Surrogate-model predictions

| Formula | System | Method | Result |
|---|---|---|---|
| ferroelectric orthorhombic hafnium oxide | $\mathrm{Sn_{Hf}}$-$\mathrm{W_{Hf}}$ associate | ML-predicted HSE06 hybrid DFT | binding energy (positive if they attract) (Sn_Hf(-2) + W_Hf(-6) → Sn_Hf–W_Hf(-8)) -0.99 eV |
| 4H-silicon carbide | $\mathrm{Ge_{Si}}$-$\mathrm{H_{i}}$ associate | ML-HSE06 hybrid DFT | binding energy (positive if they attract) (Ge_Si(0) + H_i(+1) → Ge_Si–H_i(+1)) 0.14 eV |